Estimates, from a fitted model

# ML-estimated electrical resistivity [μΩ cm]; ML-estimated bulk modulus [GPa]; ML-estimated formation enthalpy [eV per atom]; ML-estimated thermal conductivity [W m⁻¹ K⁻¹]; ML-estimated Young's modulus [GPa]
LiGa3 is 14 54 -0.21 55 74
SmB4Co is 51 196 -0.60 16.8 364
NbSnTe is 160 71 -0.38 4.28 102
B10Ir5Rh10Pb is 61 255 -0.32 14.5 243
FeCo3As is 120 158 -0.13 9.6 167
VSiRh is 220 209 -0.71 10.0 275
BePt2 is 12 242 -0.49 64 218
LaPt2As2 (P4/nmm) is 66 126 -1.0 12.7 122
GdAu2Sn2 is 37 85 -0.57 21.0 71
Pr4Mg2InSi4 is 90 70 -0.69 6.2 117
YbSiAs is 140 75 -0.8 6.7 107
TbFe4As12 is 330 125 -0.37 2.92 203
PrSc0.874Hf0.076Sb is 160 67 -1.0 4.00 94
SrRhSe2 is 140 59 -1.2 3.42 64
OAl3 is 41 102 -1.1 24.3 134
HoNi1.6Pt0.4 is 69 133 -0.62 12.6 152
CeCrAs3 is 200 94 -0.80 2.54 115
LaSi6 is 78 92 -0.20 5.5 123
HfSnP is 45 113 -0.9 20.1 163
Fe2.7Co0.3B4 is 77 242 -0.29 20.2 340
FeAlB14 is 35 208 -0.14 26.2 408
GeMo2C is 39 237 -0.16 25.9 271
Ca3ZnN is 53 49.3 -0.61 16.3 74
LaPtSb3 is 110 95 -0.9 7.7 99
CuSi2 (#225) is 16 114 0.03 55 117
CsIr2Al6 is 64 74 -0.57 14.8 113
Lu2Ta is 63 73 0.00 14.6 93
Dy2CdC (#194) is 80 75 -0.48 12.1 92
BaRh3C is 78 132 -0.22 9.5 127
Ti2Co0.9Pd0.1 is 79 146 -0.29 7.6 133
YPd2Ga is 45 108 -0.9 18.4 93
LaRhAl3 is 65 94 -0.78 13.9 135